Estimates, from a fitted model

ML-estimated Debye temperature [kelvin]
Al3Fe5Si2 is 642
AgPZr (No. 62) is 346
CePtV11 is 336
Bi2ClF2O3 is 223
Eu3Cu8Si4 is 275
ZnBa3N is 138
OReV is 401
CrCuSe4 is 255